A fitted model's guesses

Calculations on Sb_Te in Cd2TeSe (P-4m2, #115) (Δμ at the growth limit of lowest defect ΔHf) with ML-r2SCAN+rVV10 with HSE06 band edges (remark: further charges may be stable) yield a formation energy with the Fermi level at midgap of 0.88 eV. With an ML model of the study of a defect (r2SCAN, against HSE06's band edges), we obtain for H_i in Be2Co(BO3)2 (R-3, #148) (remark: further charges may be stable) a defect formation enthalpy at mid-gap EF under the growth conditions most favourable to the defect of 1.91 eV. Calculations on H_i in wakefieldite (yttrium orthovanadate) (Δμ at the growth limit of lowest defect ΔHf) with ML-r2SCAN with HSE06 band edges (remark: further charges may be stable) yield a formation energy with the Fermi level at midgap of 0.14 eV. Calculations on Na_Mg in Ca3MgPtO6 (R-3c, #167) (Δμ at the growth limit of lowest defect ΔHf) with ML-r2SCAN with HSE06 band edges (remark: further charges may be stable) yield a formation energy with the Fermi level at midgap of -0.75 eV. Calculations on As_i in TlBaAsS4 (P2_1/m, #11) (Δμ at the growth limit of lowest defect ΔHf) with ML-r2SCAN+rVV10 with HSE06 band edges (remark: further charges may be stable) yield a formation energy with the Fermi level at midgap of 1.52 eV. Calculations on Al on Cd's site in BaCdBiF (P4/nmm) (in the growth that favours it most) with ML-r2SCAN+rVV10 with HSE06 band edges (remark: further charges may be stable) yield a formation energy with the Fermi level at midgap of 0.28 eV. Calculations on As on Se's site in Cd4SeS3 (Pmn21) with an ML model of the study of a defect (r2SCAN+rVV10, against HSE06's band edges) (remark: further charges may be stable) yield a defect formation enthalpy at mid-gap EF under the growth conditions most favourable to the defect of 1.09 eV. With ML-r2SCAN+rVV10 with HSE06 band edges, we obtain for F_S in Rb4HgP2S8 (P-1, #2) (Δμ at the growth limit of lowest defect ΔHf) (remark: further charges may be stable) a formation energy with the Fermi level at midgap of 1.02 eV. Calculations on V_As in FeSi4As4 (P1, #1) (Δμ at the growth limit of lowest defect ΔHf) with ML-r2SCAN with HSE06 band edges (remark: further charges may be stable) yield a formation energy with the Fermi level at midgap of 2.44 eV. Calculations on N_Se in BaCdSiSe4 (I222, #23) (Δμ at the growth limit of lowest defect ΔHf) with ML-r2SCAN+rVV10 with HSE06 band edges (remark: further charges may be stable) yield a formation energy with the Fermi level at midgap of 2.76 eV. Calculations on P on S's site in HgS (P3221) (in the growth that favours it most) with ML-r2SCAN+rVV10 with HSE06 band edges (remark: further charges may be stable) yield a formation energy with the Fermi level at midgap of 0.88 eV. With ML-r2SCAN with HSE06 band edges, we obtain for O_N in SrMg3SiN4 (I4_1/a, #88) (Δμ at the growth limit of lowest defect ΔHf) (remark: further charges may be stable) a formation energy with the Fermi level at midgap of 0.23 eV. Calculations on Mn_Th in Rb4ThMo4O16 (C2/c, #15) (Δμ at the growth limit of lowest defect ΔHf) with ML-r2SCAN with HSE06 band edges (remark: further charges may be stable) yield a formation energy with the Fermi level at midgap of 1.43 eV. Calculations on Sm_Y in YAgBr2Cl2 (Cmmm, #65) with an ML model of the study of a defect (r2SCAN, against HSE06's band edges, with one trapped carrier's self-interaction removed) (remark: further charges may be stable) yield a defect formation enthalpy at mid-gap EF under the growth conditions most favourable to the defect of 0.30 eV. Calculations on Pd_Zr in Ba6SrZr(BO3)6 (R-3, #148) (Δμ at the growth limit of lowest defect ΔHf) with ML-r2SCAN with HSE06 band edges (remark: further charges may be stable) yield a formation energy with the Fermi level at midgap of -0.36 eV. Calculations on Al on Ga's site in GaAlAs2 (P-4m2) (in the growth that favours it most) with ML-r2SCAN with HSE06 band edges (remark: further charges may be stable) yield a formation energy with the Fermi level at midgap of -0.03 eV. Calculations on V_Se in zinc selenide (ZnSe) (P6_3mc, #186) (Δμ at the growth limit of lowest defect ΔHf) with ML-r2SCAN+rVV10 with HSE06 band edges (remark: further charges may be stable) yield a formation energy with the Fermi level at midgap of 2.11 eV. With ML-r2SCAN with HSE06 band edges, we obtain for Si_As in Sr2Zn2As3 (C2/m, #12) (Δμ at the growth limit of lowest defect ΔHf) (remark: further charges may be stable) a formation energy with the Fermi level at midgap of 1.72 eV. With ML-r2SCAN with HSE06 band edges, we obtain for Al_S in Li6TeS2 (I4/mmm, #139) (Δμ at the growth limit of lowest defect ΔHf) (remark: further charges may be stable) a formation energy with the Fermi level at midgap of 2.46 eV. Calculations on V_Zn in AgCdZnAlTe4 (I-4, #82) (Δμ at the growth limit of lowest defect ΔHf) with ML-r2SCAN+rVV10 with HSE06 band edges (remark: further charges may be stable) yield a formation energy with the Fermi level at midgap of 0.41 eV. With ML-r2SCAN with HSE06 band edges, we obtain for Yb_Na in NaErS2 (R-3m, #166) (Δμ at the growth limit of lowest defect ΔHf) (remark: further charges may be stable) a formation energy with the Fermi level at midgap of -0.85 eV. Calculations on Li_Ca in tricalcium phosphate (Ca3(PO4)2) (R-3m, #166) (Δμ at the growth limit of lowest defect ΔHf) with ML-r2SCAN with HSE06 band edges (remark: further charges may be stable) yield a formation energy with the Fermi level at midgap of -1.05 eV. Calculations on Mg_Cu in CsCu2NbTe4 (C2, #5) with an ML model of the study of a defect (r2SCAN, against HSE06's band edges) (remark: further charges may be stable) yield a defect formation enthalpy at mid-gap EF under the growth conditions most favourable to the defect of 1.27 eV. Calculations on Zr on Tm's site in TmOBr (P4/nmm) (in the growth that favours it most) with ML-r2SCAN with HSE06 band edges (remark: further charges may be stable) yield a formation energy with the Fermi level at midgap of -0.50 eV. With ML-r2SCAN+rVV10 with HSE06 band edges, we obtain for V_Se in K3Sn6GeSe14 (P4mm, #99) (Δμ at the growth limit of lowest defect ΔHf) (remark: further charges may be stable) a formation energy with the Fermi level at midgap of 0.71 eV. With ML-r2SCAN with HSE06 band edges, we obtain for V_Mg in MgGa2Hf2Se8 (P-3m1, #164) (Δμ at the growth limit of lowest defect ΔHf) (remark: further charges may be stable) a formation energy with the Fermi level at midgap of 1.45 eV. Calculations on Nb_Hf in Hf2N2Se (P6_3/mmc, #194) (Δμ at the growth limit of lowest defect ΔHf) with ML-r2SCAN with HSE06 band edges (remark: further charges may be stable) yield a formation energy with the Fermi level at midgap of 0.55 eV. With an ML model of the study of a defect (r2SCAN+rVV10, against HSE06's band edges), we obtain for H_i in germanium diiodide (GeI2) (R-3m, #166) (remark: further charges may be stable) a defect formation enthalpy at mid-gap EF under the growth conditions most favourable to the defect of 1.72 eV. With ML-r2SCAN+rVV10 with HSE06 band edges, we obtain for Ge_Ag in Ag2GeSSe2 (Cmc2_1, #36) (Δμ at the growth limit of lowest defect ΔHf) (remark: further charges may be stable) a formation energy with the Fermi level at midgap of 0.95 eV. Calculations on Se on S's site in Zn2Al2S5 (P21) with an ML model of the study of a defect (r2SCAN, against HSE06's band edges) (remark: further charges may be stable) yield a defect formation enthalpy at mid-gap EF under the growth conditions most favourable to the defect of 0.08 eV. With ML-r2SCAN with HSE06 band edges, we obtain for B_i in B2(TeO3)3 (P2_1/c, #14) (Δμ at the growth limit of lowest defect ΔHf) (remark: further charges may be stable) a formation energy with the Fermi level at midgap of 2.98 eV. Calculations on V_S in zinc sulfide (ZnS) (Fm-3m, #225) (Δμ at the growth limit of lowest defect ΔHf) with ML-r2SCAN with HSE06 band edges (remark: further charges may be stable) yield a formation energy with the Fermi level at midgap of -0.02 eV.